Calculated results with some random noise added

approximate HSE06 run on baddeleyite-type HfO2, Ba on Hf's site next to Sn on Hf's site finished: binding energy when E_F lies at mid-gap = 0.43 eV